Machine-learning estimates, not calculations

At the ML-predicted HSE06 level, Mg on Ti's site next to Mn on Sr's site in tetragonal SrTiO3 [I4/mcm] shows a pair binding energy (positive if bound) for Mg_Ti× + Mn_Sr•• -> (Mg_Ti-Mn_Sr)•• of 0.4 eV.
At the estimated r²SCAN level, vacancy-mediated Sn diffusion on the Ge sublattice in germanium (2- charge state) shows a migration barrier of 1.17 eV.
According to ML-predicted HSE06, Ga_Sc-Nᵢ in bixbyite scandium sesquioxide (remark: shallow levels aren't counted) has a (2−/3−) thermodynamic transition level above the valence band edge of 4.41 eV.
At the estimated HSE06 level, B_Al-Fe_Al in theta-aluminum(III) oxide [C2/m, monoclinic] shows a pair binding energy (positive if bound) for B_Al× + Fe_Al′ -> (B_Al-Fe_Al)′ of 0.26 eV.
According to surrogate HSE06, Li on Sn's site next to Sr on Sn's site in alpha-SnO [P4/nmm] has a pair binding energy (positive if bound) for neutral pair from neutral constituents of 0.15 eV.
According to surrogate HSE06, vacancy-mediated N diffusion on the O sublattice in zirconium(IV) oxide [P4₂/nmc, tetragonal] (tetragonal, 1+ charge state) has a migration barrier of 1.15 eV.
At the ML-predicted HSE06 level, Nb on Hf's site next to interstitial Li in monoclinic HfO2 [P21/c] shows a pair binding energy (positive if bound) for neutral pair from neutral constituents of 1.45 eV.
According to estimated HSE06, Pd_Si-Te_Si in elemental silicon (remark: shallow levels aren't counted) has a (2+/+) thermodynamic transition level below the conduction band edge of 0.89 eV.
At the ML-HSE06 level, Ga_Mg-In_Mg in magnesium monoxide shows a pair binding energy (positive if bound) for Ga_Mg• + In_Mg• -> (Ga_Mg-In_Mg)•• of -0.42 eV.
According to ML-predicted HSE06, Ca_B-Hf_B in zinc-blende boron nitride has a pair binding energy (positive if bound) for Ca_B′ + Hf_B× -> (Ca_B-Hf_B)′ of 0.65 eV.
According to surrogate HSE06, Zn interstitial migration in trisilicon tetranitride [P6₃/m, hexagonal] (β-phase, 1+ charge state) has a migration barrier of 0.12 eV.
At the ML-HSE06 level, As on C's site next to interstitial Cu in C [Fd-3m] shows a pair binding energy (positive if bound) for neutral pair from neutral constituents of 2.6 eV.
According to surrogate HSE06, O_P-Crᵢ in indium monophosphide has a pair binding energy (positive if bound) for Fermi level at the conduction band minimum of 0.68 eV.
According to ML-predicted HSE06, Te_Si-Feᵢ in 4H-carborundum has a pair binding energy (positive if bound) for Te_Si• + Feᵢ× -> (Te_Si-Feᵢ)• of 0.46 eV.
According to ML-predicted HSE06, Co interstitial migration in aluminium arsenide (1+ charge state) has a migration barrier of 0.66 eV.
At the ML-predicted HSE06 level, In interstitial migration in lithium metatantalate [R3c, rhombohedral] (rhombohedral, 1+ charge state) shows a migration barrier of 1.07 eV.